Q: What does ML-DFT-r2SCAN give for the GaN(10-10)–RuZn3 interface?
A: The specific interfacial energy is 1.57 J/m^2.